The (110) surface plane of Sr3Rh4Sn4 (I-43m, no. 217) was studied in ML-r²SCAN, where its surface energy equals 1.0 J/m².